1. In0.3125Al0.4375Ga0.25As0.1875P0.8125–In0.0625Al0.4375Ga0.5P0.75Sb0.25 heterointerface on a (001) InP substrate: ML-HSE06 with spin–orbit coupling (remark: this method failed a lab check) electron barrier from the first layer into the second -0.03 eV
2. GaAsSb (50% Sb)–Al0.625Ga0.375As0.5Sb0.5 heterointerface on a (110) InAs substrate: ML-HSE06 with spin–orbit coupling (remark: this method failed a lab check) electron barrier from the first layer into the second 0.63 eV